C48H26S2 (C2) by ML-r2SCAN+rVV10 -> modulus of elasticity in shear 5.9 GPa
ordered Sr₀.₅Ca₀.₅Sb₂ (I4₁md) by ML-r2SCAN+rVV10 -> modulus of elasticity in shear 15.4 GPa
Cd3AsI2Cl (Pm) by ML-HSE06 with spin-orbit coupling where it matters -> m_e* 0.204 m_0
SrMn3O4 (Cm) by ML-DFT (r2SCAN) (remark: without LO-TO splitting) -> ω_max(Γ) 552 cm⁻¹
PdCd (Pmma), (001) facet by ML-DFT (r2SCAN) -> workfunction 4.36 eV
interface between CuPd(110) and LaScO₃(100) by ML-r2SCAN+rVV10 (remark: this method failed a lab check) -> work of interfacial separation per unit area 1.42 J m⁻²
La₂Y₃VSi₄Ge₂Pt₁₀ (P6̄m2) by ML-DFT (r2SCAN) -> estimated electronic band gap 0.00 eV
amorphous germanium-antimony-tellurium (7 at.% Ge, 26 at.% Sb and 67 at.% Te) by ML-DFT (r2SCAN) (remark: a learned potential made the glass) -> static dielectric constant ε_0 41.8